Estimated by a model fitted to DFT

α-quartz SiO2, lithium replacing a silicon atom next to lutetium in place of one silicon atom
functional: ML-predicted HSE06
remark: shallow levels aren't counted
ε(0/-1) − E_V: 2.47 eV

monoclinic HfO2, Mg_Hf-O_i pair
functional: ML-HSE06
remark: shallow levels aren't counted
transition level above valence band (0/-2): 1.73 eV